Estimates, from a fitted model

Co0.15Ni0.85 features an ML-estimated electrical resistivity of 7.4 μΩ cm.